Estimates for ideal, clean interfaces

* Fm-3m LaS(100) grown on Cmcm TlI(111): ML-estimated r2SCAN+rVV10 (remark: this method failed a lab check: work of separation) work of separation 0.68 J/m²